{"formula": "Ag2RhTe3", "sg": "C2/m, monoclinic", "case": "Ag and Rh on each other's sites, charge: 0", "xc": "ML-r2SCAN+rVV10", "ΔE for site exchange of a nearby atom pair [eV]": 0.78}
{"formula": "LaSnPb", "sg": "P-6m2, hexagonal", "case": "Sn and Pb on each other's sites, charge: 0", "xc": "ML-r2SCAN meta-GGA", "ΔE for site exchange of a nearby atom pair [eV]": -0.08}
{"formula": "Ta14CuS2", "sg": "R-3, rhombohedral", "case": "Cu and Ta on each other's sites, charge: 0", "xc": "ML-r2SCAN meta-GGA", "ΔE for site exchange of a nearby atom pair [eV]": 0.34}
{"formula": "bismuth pyrotitanate", "sg": "Cmc2_1, orthorhombic", "case": "Bi and Ti on each other's sites, charge: 0", "xc": "ML-r2SCAN meta-GGA", "ΔE for site exchange of a nearby atom pair [eV]": 1.83}